Machine-learning estimates, not calculations

- Pnma CoB(110) on Fm-3m Fe3Al(100): ML-estimated r2SCAN+rVV10 interfacial work of separation 4.97 J/m²
- P2/c GdTaO4(001) on P63mc ZnO(10-10): ML-estimated r2SCAN+rVV10 interfacial work of separation 1.59 J/m²
- Pm-3m YPt3(110) deposited on Pnma TiSi(001): ML-estimated r2SCAN+rVV10 interfacial work of separation 4.3 J/m²
- Pnma NiGe(101) deposited on R-3c LaAlO3(10-14): ML-estimated r2SCAN+rVV10 (remark: this method failed a lab check: work of separation) interfacial work of separation 1.32 J/m²
- P63/mmc Ti2GaC(10-10) deposited on R-3m AgScO2(01-12): ML-estimated r2SCAN+rVV10 (remark: this method failed a lab check: work of separation) interfacial work of separation 1.8 J/m²
- P4/mmm FePd(101) deposited on P63/mmc Cd(10-10): ML-estimated r2SCAN+rVV10 interfacial work of separation 2.46 J/m²
- Fm-3m YH2(111) deposited on Pm-3n Mo3Ga(111): ML-estimated r2SCAN+rVV10 interfacial work of separation 2.61 J/m²
- Fm-3m NdSb(100) on C2/m ZnV2O6(001): ML-estimated r2SCAN+rVV10 (remark: this method failed a lab check: work of separation) interfacial work of separation 1.15 J/m²
- Ti(0001)/TiSi(110): ML-estimated r2SCAN+rVV10 (remark: this method has passed no lab check, and failed one on pairs that react) interfacial work of separation 3.85 J/m²
- Pnma ZrGe(010) on Fm-3m CaS(100): ML-estimated r2SCAN+rVV10 (remark: this method failed a lab check: work of separation) interfacial work of separation 0.74 J/m²
- Cmcm ZrGe2(010) deposited on I4/mmm MoSi2(001): ML-estimated r2SCAN+rVV10 interfacial work of separation 2.87 J/m²
- Pm-3m TiRe(110) deposited on I41/amd HfSiO4(110): ML-estimated r2SCAN+rVV10 (remark: this method failed a lab check: work of separation) interfacial work of separation 1.79 J/m²
- P63/mmc PdTe(10-10) deposited on R-3m Bi4Se3(0001): ML-estimated r2SCAN+rVV10 interfacial work of separation 0.41 J/m²
- P63/mmc V2GaC(0001) on P63mc Ru7B3(0001): ML-estimated r2SCAN+rVV10 interfacial work of separation 6.03 J/m²
- P63mc MgTe(11-20) deposited on I-4 Cu2ZnSnS4(001): ML-estimated r2SCAN+rVV10 interfacial work of separation 0.82 J/m²
- R-3m Y2C(0001) deposited on P-3m1 SrMg2N2(10-11): ML-estimated r2SCAN+rVV10 (remark: this method failed a lab check: work of separation) interfacial work of separation 0.78 J/m²
- P-3m1 Ce2N2Se(01-11) deposited on R-3m NaInS2(10-14): ML-estimated r2SCAN+rVV10 interfacial work of separation 1.02 J/m²
- Cmcm Hf3AlN(010) deposited on R-3c InF3(0001): ML-estimated r2SCAN+rVV10 (remark: this method failed a lab check: work of separation) interfacial work of separation 3.27 J/m²
- Fm-3m Al(111) on Fm-3m Fe3Al(100): ML-estimated r2SCAN+rVV10 interfacial work of separation 3.59 J/m²
- Fm-3m KBr(100) deposited on P-3m1 SrMg2Sb2(10-11): ML-estimated r2SCAN+rVV10 interfacial work of separation 0.41 J/m²
- Pnma GeS(100) deposited on P63mc CdS(11-20): ML-estimated r2SCAN+rVV10 interfacial work of separation 0.31 J/m²
- R-3c GaF3(01-12) deposited on Pnma GdAlO3(001): ML-estimated r2SCAN+rVV10 interfacial work of separation 2.24 J/m²
- Fm-3m Cu(111) deposited on P21/m MoTe2(001): ML-estimated r2SCAN+rVV10 interfacial work of separation 1.16 J/m²
- Fm-3m LaSe(100) deposited on Fm-3m PaN(100): ML-estimated r2SCAN+rVV10 interfacial work of separation 1.29 J/m²
- I4/mmm Ba2HfS4(001) deposited on Fm-3m LuN(100): ML-estimated r2SCAN+rVV10 interfacial work of separation 0.6 J/m²
- I4/mmm TaNi2(112) on Pnma Cd2GeAs4(001): ML-estimated r2SCAN+rVV10 (remark: this method failed a lab check: work of separation) interfacial work of separation 2.52 J/m²
- R32 Ni3Se2(01-12) deposited on P4/mmm FeNi(001): ML-estimated r2SCAN+rVV10 interfacial work of separation 2.84 J/m²
- Pnma Pt2Ge3(100) on P63/mmc PtSb(10-11): ML-estimated r2SCAN+rVV10 interfacial work of separation 2.43 J/m²
- Fm-3m NiSi2(111) deposited on I41/amd YPO4(110): ML-estimated r2SCAN+rVV10 (remark: this method failed a lab check: work of separation) interfacial work of separation 0.54 J/m²
- I4/m Nb4N5(001) deposited on Pn-3m Ag2O(100): ML-estimated r2SCAN+rVV10 (remark: this method failed a lab check: work of separation) interfacial work of separation 3.29 J/m²
- Pm-3m ScPt(111) deposited on P4/mbm Hf3Ge2(111): ML-estimated r2SCAN+rVV10 interfacial work of separation 3.5 J/m²
- P63/mmc Ti(0001) deposited on R-3m RbDyS2(0001): ML-estimated r2SCAN+rVV10 (remark: this method failed a lab check: work of separation) interfacial work of separation 0.37 J/m²